# Estimates from a network trained on simulations for known or invented materials (not simulated directly)

## calcium bismuth tantalate (#41)
ML-HSE06 results
electronic permittivity: 4.78

## melt-quenched amorphous Te0.54S0.33Ge0.13
ML-r²SCAN+rVV10 results
remark: a learned potential made the glass
Young's modulus: 18.0 GPa

## Cs2AgNbSe4 (Fddd)
ML-HSE06 results
electronic permittivity: 4.26

## As(0001) contact to monolayer InSe
ML-r²SCAN+rVV10 with HSE06 band edges results
remark: this method failed a lab check
electron barrier: 0.51 eV